These calculated values have been blurred a little, so none is exact

1. alpha-quartz SiO2 (P3221), Al on Si's site next to B on Si's site: approximate HSE06 hybrid DFT complex binding energy (positive = bound) for (Al_Si-B_Si)⁻¹ from Al_Si⁻¹ + B_Si⁰ 1.05 eV
2. α-aluminum oxide, C–Cl defect pair (C_O–Cl_O): approximate HSE06 hybrid DFT (remark: C_O–Cl_O(+7) has rearranged away from the named sites; C_O–Cl_O(+7) may not be converged; the host may rearrange around C_O–Cl_O(+7); C_O(+6) may not be converged) complex binding energy (positive = bound) for (C_O-Cl_O)⁺⁷ from C_O⁺⁶ + Cl_O⁺¹ -2.08 eV
3. zinc-blende AlAs (F-43m), O on As's site next to interstitial H: approximate HSE06 hybrid DFT complex binding energy (positive = bound) for (O_As-H_i)⁰ from O_As⁺¹ + H_i⁻¹ 1.75 eV
4. zincblende zinc sulphide, H–H defect pair (H_i–H_i): approximate HSE06 hybrid DFT complex binding energy (positive = bound) for EF = Ev + Eg/2 1.38 eV
5. zincblende cadmium telluride, Cl–vacancy defect pair (Cl_Te–Va_Te): approximate HSE06 hybrid DFT (remark: the host may rearrange around Cl_Te–v_Te(+1)) complex binding energy (positive = bound) for neutral defects -0.11 eV
6. monoclinic hafnia (P21/c), Ca–Si defect pair (Ca_Hf–Si_Hf): approximate HSE06 hybrid DFT (remark: the host may rearrange around Ca_Hf–Si_Hf(0); the host may rearrange around Ca_Hf(0)) complex binding energy (positive = bound) for (Ca_Hf-Si_Hf)⁰ from Ca_Hf⁰ + Si_Hf⁰ 1.39 eV
7. Cu2O (Pn-3m), Mg on Cu's site next to a vacancy of O: approximate HSE06 hybrid DFT (remark: Mg_Cu–v_O(+1) has rearranged away from the named sites) complex binding energy (positive = bound) for p-type limit, EF = Ev 0.13 eV
8. cubic Sc2O3 (Ia-3), Mg on Sc's site next to a vacancy of Sc: approximate HSE06 hybrid DFT (remark: Mg_Sc–v_Sc(+2) can rearrange into a lower defect; the host may rearrange around Mg_Sc–v_Sc(+2); the host may rearrange around Mg_Sc(+1); the host may rearrange around v_Sc(+2); a lower state of v_Sc(+2) may be missing) complex binding energy (positive = bound) for Fermi level at the host's own trapped hole's level 0.27 eV
9. zincblende Si0.5Ge0.5 (F-43m), Sb–Sb defect pair (Sb_Si–Sb_Si), an ordered alloy: approximate HSE06 hybrid DFT complex binding energy (positive = bound) for (Sb_Si-Sb_Si)⁺² from Sb_Si⁺¹ + Sb_Si⁺¹ -0.05 eV
10. rhombohedral LaAlO3 (R-3c), Si on Al's site next to Sr on La's site: approximate HSE06 hybrid DFT complex binding energy (positive = bound) for (Si_Al-Sr_La)⁰ from Si_Al⁺¹ + Sr_La⁻¹ 0.23 eV
11. wurtzite gallium(III) nitride (P63mc), Be–Be defect pair (Be_Ga–Be_Ga): approximate HSE06 hybrid DFT complex binding energy (positive = bound) for (Be_Ga-Be_Ga)⁻¹ from Be_Ga⁻¹ + Be_Ga⁰ 0 eV
12. ordered Hf0.5Zr0.5O2 (Pc), Al–Ta defect pair (Al_Hf–Ta_Hf), an ordered alloy: approximate HSE06 hybrid DFT complex binding energy (positive = bound) for (Al_Hf-Ta_Hf)⁻¹ from Al_Hf⁻¹ + Ta_Hf⁰ 0.34 eV
13. β-Ga2O3 (C2/m), S on O's site next to Sn on Ga's site: approximate HSE06 hybrid DFT complex binding energy (positive = bound) for (S_O-Sn_Ga)⁺³ from S_O⁺² + Sn_Ga⁺¹ -0.97 eV
14. cubic cerium dioxide, Sc–vacancy defect pair (Sc_Ce–Va_O): approximate HSE06 hybrid DFT (remark: a lower state of Sc_Ce–v_O(0) may be missing; a lower state of v_O(+1) may be missing) complex binding energy (positive = bound) for (Sc_Ce-Va_O)⁰ from Sc_Ce⁻¹ + Va_O⁺¹ 1.04 eV
15. silicon-I, B–Se defect pair (B_Si–Se_Si): approximate HSE06 hybrid DFT complex binding energy (positive = bound) for (B_Si-Se_Si)⁰ from B_Si⁻¹ + Se_Si⁺¹ 0.47 eV
16. cubic Y2O3 (Ia-3), Al on Y's site next to Ge on Y's site: approximate HSE06 hybrid DFT complex binding energy (positive = bound) for (Al_Y-Ge_Y)⁺² from Al_Y⁺¹ + Ge_Y⁺¹ 0.64 eV